| formula | symmetry | functional | reflectance (650 nm) [%] |
|---|---|---|---|
| FeCoNiB<sub>2</sub> | Amm2 | ML-r²SCAN | 55 |
| Ti<sub>2</sub>PdCu | Fm-3m | ML-r²SCAN | 52 |
| Pt3Ge7 | C2/m | ML-r²SCAN | 57 |
| YPd<sub>2</sub>Si | Pnma | ML-r²SCAN | 54 |